Sr₂Rh₄ZnSi₃ in P-4m2, #115 was studied in ML-DFT-r2SCAN, where its permittivity at 633 nm (ε2) equals 15.6.
carbon ditelluride in Pa-3, #205 was studied in ML-DFT-r2SCAN, where its permittivity at 633 nm (ε2) equals 8.3.
Within ML-DFT-r2SCAN, CaRhAg₂B in P4/mmm, #123 is found to have a permittivity at 633 nm (ε2) of 17.8.
Within ML-DFT-r2SCAN, NiPd₃Te in I4/mmm, #139 is found to have a permittivity at 633 nm (ε2) of 20.7.
Within ML-DFT-r2SCAN, NiCu2Au in I4/mmm is found to have a permittivity at 633 nm (ε2) of 20.3.
Within ML-DFT-r2SCAN, Ca2In2Ga3Pd8Pt3 in Amm2 is found to have a permittivity at 633 nm (ε2) of 18.1.
ZrSc12Nb2C15 in Immm was studied in ML-DFT-r2SCAN, where its permittivity at 633 nm (ε2) equals 12.8.
Within ML-DFT-r2SCAN, La₂Ag₅Al₅ in Pmmm, #47 is found to have a permittivity at 633 nm (ε2) of 24.2.
Within ML-DFT-r2SCAN, Sc₈PtGa₂ in C2/m, #12 is found to have a permittivity at 633 nm (ε2) of 17.7.
Within ML-DFT-r2SCAN, ErNb₂ZnGa₂Pd₃ in I-4, #82 is found to have a permittivity at 633 nm (ε2) of 25.5.
Within ML-DFT-r2SCAN, Zr2AlV in P21/m is found to have a permittivity at 633 nm (ε2) of 22.1.
Sc3MnCr4Fe3Si6P2 in P-3 was studied in ML-DFT-r2SCAN, where its permittivity at 633 nm (ε2) equals 20.0.
Within ML-DFT-r2SCAN, Ba₂In₂CoCu₂Ag₁₅ in R-3m, #166 is found to have a permittivity at 633 nm (ε2) of 12.5.
Ca₂Mg₃Zn₉Cu₄ in Immm, #71 was studied in ML-DFT-r2SCAN, where its permittivity at 633 nm (ε2) equals 15.2.
La₆Ni₄RuGa₃Sn in P-6m2, #187 was studied in ML-DFT-r2SCAN, where its permittivity at 633 nm (ε2) equals 20.7.
Ca₂MgPd₉ in P4/mmm, #123 was studied in ML-DFT-r2SCAN, where its permittivity at 633 nm (ε2) equals 15.8.
Ti3Mn3Ge2Si in P-62m was studied in ML-DFT-r2SCAN, where its permittivity at 633 nm (ε2) equals 22.1.
Within ML-DFT-r2SCAN, Pr2MgZn2Ga7Au5 in P4/mmm is found to have a permittivity at 633 nm (ε2) of 20.9.
La₂ZnGa₂ in P4/mbm, #127 was studied in ML-DFT-r2SCAN, where its permittivity at 633 nm (ε2) equals 23.7.
ScZrIrZn in F-43m was studied in ML-DFT-r2SCAN, where its permittivity at 633 nm (ε2) equals 12.3.
InFe₂Ni₃Pt₆ in C2/m, #12 was studied in ML-DFT-r2SCAN, where its permittivity at 633 nm (ε2) equals 28.8.
Within ML-DFT-r2SCAN, Sc4Ag2SiAl in R-3m is found to have a permittivity at 633 nm (ε2) of 17.4.
Sc₅Zn₃Ga₆Sn₂ in I4/mmm, #139 was studied in ML-DFT-r2SCAN, where its permittivity at 633 nm (ε2) equals 26.0.
Within ML-DFT-r2SCAN, V₄Nb₃Mn in P4/mmm, #123 is found to have a permittivity at 633 nm (ε2) of 25.4.
Y3Ta2Co6 in I4/mmm was studied in ML-DFT-r2SCAN, where its permittivity at 633 nm (ε2) equals 23.2.
Within ML-DFT-r2SCAN, Zn₄Ga₉MoRh₁₄ in P2₁/c, #14 is found to have a permittivity at 633 nm (ε2) of 21.8.
Within ML-DFT-r2SCAN, BaRh₇Ge₂ in Cmmm, #65 is found to have a permittivity at 633 nm (ε2) of 23.1.
Within ML-DFT-r2SCAN, Zr₂Cr₂PdPtW₂ in Cm, #8 is found to have a permittivity at 633 nm (ε2) of 28.4.
ZrGa₂Al₆ in C2/m, #12 was studied in ML-DFT-r2SCAN, where its permittivity at 633 nm (ε2) equals 42.1.
Within ML-DFT-r2SCAN, Eu3CuNi4Ru5O5 in Amm2 is found to have a permittivity at 633 nm (ε2) of 18.8.
Within ML-DFT-r2SCAN, IrRh₄In₅ in P4/mmm, #123 is found to have a permittivity at 633 nm (ε2) of 15.1.
Within ML-DFT-r2SCAN, La7Eu3In14Ga8 in I4mm is found to have a permittivity at 633 nm (ε2) of 27.1.